Estimates, from a fitted model

For each compound: ML-estimated fundamental band gap [eV]; ML-estimated Young's modulus [GPa]; ML-estimated bulk modulus [gigapascals]
DyP$_2$BiO$_8$ = 4.4 120 90
Sr$_7$Ti$_2$B$_2$MoO$_{17}$ = 3.2 120 100
Eu0.89Ba0.11O = 1.2 130 100
Cu2GeSe1.9S1.1 = 1.2 72 70
Cd0.2In0.8Sb0.79Te0.21 = 0.36 51 45
As$_2$Pb$_4$Se$_6$O$_{21}$ = 4.2 52 43
SnS$_{0.3}$O$_{0.7}$ = 1.0 56 31
Co$_2$K$_2$Bi$_2$O$_3$Cl$_8$ = 2.6 25 21
Sc(InS$_2$)$_3$ = 1.6 71 74
Ag$_3$AsSe$_{0.05}$S$_{2.95}$ = 2.0 20 28
Fm$\bar{3}$m Rb$_2$NaInBr$_6$ = 3.4 23 18
In$_2$FeS$_{3.62}$Se$_{0.38}$ = 1.3 60 54
Cs$_7$NbBN$_5$ = 2.0 23 25
Sb$_{1.98}$P$_{0.02}$SeI$_2$O$_{11}$ = 3.5 61 41
Sr$_{11}$Te$_{10}$O$_{31}$ = 3.8 59 40
Ba$_{0.96}$Ca$_{0.04}$HfN$_2$ = 2.1 120 100
W0.85V0.15Se3 = 1.0 36 26
Nd$_3$InTe$_6$ = 0.78 61 51
ZnSc$_2$S$_{1.41}$Se$_{2.59}$ = 1.6 78 73
I4/mmm Sr$_2$ZnCo$_2$(SeO)$_2$ = 1.3 100 71
Rb2ErMnAgS4 = 2.2 42 34
O$_{0.03}$C$_{0.97}$ = 2.7 310 160
LaBePO = 1.8 150 100
VZnBi$_2$O$_6$ = 2.4 90 80